Estimates, from a fitted model

For each compound: ML-estimated c-axis lattice constant [ångströms]; ML-estimated characteristic Debye temperature [K]; ML-estimated volume per atom [Å³/atom]
rhombohedral Rb2SeH6SO10 (space group R3, rhombohedral), 11.4 250 13.10
tetragonal NdCuAs0.3Sb1.7 (space group P4/nmm, tetragonal), 11.2 230 22.9
tetragonal FePr2BaSe5 (space group I4/mcm, tetragonal), 12.7 220 26.2
Mn0.5Bi2.17Te4Sn0.264Pb0.066 (space group R-3m), 44.2 160 32.3
tetragonal Gd2Si4Ti3 (space group P4_12_12, tetragonal), 7.3 440 18.02
trigonal Eu0.43Ba0.57Cd2As2 (space group P-3m1, trigonal), 10.5 220 26.3
Pd5Eu (space group P6/mmm), 4.26 260 17.71
hexagonal Ho3Al2SiIr3 (space group P-62m, hexagonal), 4.83 260 18.26
hexagonal DyMn6Sn5.99Pb0.01 (space group P6/mmm, hexagonal), 9.0 310 18.34
Li9Nd2Co3P7 (space group P-6), 5.5 420 15.53
hexagonal La0.94Os0.15Ru2.85B2 (space group P6/mmm, hexagonal), 3.34 370 13.56
tetragonal Cr3Pd4Sc2 (space group P4_12_12, tetragonal), 7.1 300 15.71
tetragonal BiKCs2Br6 (space group P4/nbm, tetragonal), 14.8 120 39.7
tetragonal MnHgO4C4N4 (space group I-4, tetragonal), 7.8 210 16.11
hexagonal YSr (space group P-62m, hexagonal), 9.5 180 42.5
Rh0.32Ir0.68Te1.63 (space group P-3m1), 8.8 200 22.7